Estimates, from a fitted model

ML-estimated thermal conductivity [W/(m K)]
LaMnSeO, 2.88
InSbSCl2, 0.74
Si2Hg3Te6, 0.64
Sr0.45Zn0.55F2, 2.01
Ca0.8Sr0.2Fe4As3, 2.62
P2MoO8, 5.0
Ni2C, 26.5
Rb18H2ZnO5Cl12, 0.67
TaP0.7968As0.0332, 11.8
Cu0.01Ba0.06Bi1.94TeSe2 (R-3m), 0.80
BaNiSbF, 5.8
YErYbLuSi4S14, 1.49
Fe2P3, 12.2
CuGa1.1Pt0.9S4 (Fd-3m), 2.67
ZnGeAsP, 9.7
LiY0.87Tm0.13Cl4, 1.26
Ca3Be6Ga2P8, 5.1
La0.95Y1.05Zr2O7, 1.58
LiCdBi, 2.51
Mg3In2W3O15, 3.59
Li3Pb2S2, 8.1
RhSeBr, 4.71
LaCs2TlCl6, 0.456
NaCeBr4, 0.79